A fitted model's guesses (not calculations):

[ML-r²SCAN] Pb2Tb2O7 (space group Fd-3m): shear modulus = 78 GPa
[ML-r2SCAN+rVV10] amorphous 85.7SiO2·9.1Y2O3·5.1Al2O3 (remark: a learned potential made the glass): density = 2.78 g/cm³
[ML-r²SCAN] titanium (space group P63/mmc), dilute solid solution of antimony: heat of solution from its element = -1.33 eV
[ML-r²SCAN] zircon-type ytterbium orthovanadate: electronic permittivity = 4.47
[ML-r2SCAN+rVV10 with HSE06 band edges] V(110)–1L TiS3 interface (remark: this method failed a lab check): electron barrier = -0.05 eV
[ML-HSE06] a-Sr0.41Al0.36Si0.23O0.75N0.44 (remark: a learned potential made the glass): estimated gap with tail states = 3.38 eV
[ML-r²SCAN] body-centered tetragonal indium, dilute solid solution of ruthenium: heat of solution from its element = 1.27 eV
[ML-r2SCAN+U+rVV10] manganese gallium iodide MnGa2I8 (space group C2/m): hole mass = 2.81 m_e
[ML-r²SCAN] ScZr11 intermetallic (space group P6/mmm): plasma frequency = 2.74 eV
[ML-r2SCAN+rVV10] amorphous Ti47Sr18Mg18Hf17 oxide (remark: a learned potential made the glass): formation energy = -3.38 eV/atom
[ML-r2SCAN+rVV10 with HSE06 band edges] P-6m2 MoP(10-11) on Fm-3m NaI(100) (remark: this method failed a lab check): electron barrier = 1.50 eV
[ML-r²SCAN] O5 Sb1 Ta1 (space group P-1): energy of formation = -2.27 eV/atom